Estimates, from a fitted model

For each compound: ML-estimated band-gap energy [eV]; ML-estimated polycrystalline bulk modulus [GPa]
ZrS1.54Se0.46 = 1.58 38.0
NdS0.25O0.75Cl = 3.89 81
K3ScGe2O7 = 5.11 73
GeS0.36Se0.64 = 1.32 38.3
NaSm0.75Dy0.25S2 = 3.44 45.8
BS3Se3Y3 = 2.02 65
CuLiSe4 = 1.03 41.5
Ba2ScSb0.98Al0.02O6 = 4.21 160
Cl0.1H0.9 = 10.56 2.41
CrNb2O6 = 0.85 173
Na1.84Li0.16Te [P21/c] = 2.59 22.2
RuS1.9306Se0.0394 = 1.37 190
HfIn2S8Tl6 = 1.89 27.9
LiEu0.2Mg0.8As = 1.15 44.3
Sr2Ni0.82Cd0.18TeO6 [C2/m] = 3.79 140
ScCu3S0.9Se2.1 = 0.68 74
Rb3Cu2Ag8Te3S20 = 1.64 28.2
SSi2 = 1.26 39.0
Rb0.94Cs0.06YS2 = 3.98 46.0
PBr0.9I2.1O = 2.51 9.8
PSV = 0.38 136
BrLuO2Sr = 5.27 73
Li2BSe3 = 2.79 20.5
As6Mg4Mo3NaP3 = 0.81 70
CdK2S5SnSr = 2.76 29.5
Ba2NdO6V = 3.09 93
Ag2HfPbSe4 = 0.96 47.9
B4O12Si3 = 8.18 65
Cu0.97Ag0.03CSNI0.04 = 3.80 37.1
Ce3.94Nd0.06Mo2O11 = 1.90 125
InP0.99Sb0.01 [F-43m] = 1.34 69
Pb0.92Hg0.08SeO4 = 4.13 53